# Output of a DFT surrogate for known or invented materials (not first-principles results)

Mn2ScTaO6 (P21/c) by ML-HSE06, on the structure from r2SCAN+U => ion-clamped dielectric constant 4.56